Within ML-r2SCAN meta-GGA, hexagonal K1 Mo1 N12 Nb1 Si6 Ta1 in P6̄ is found to have a G of 55 GPa.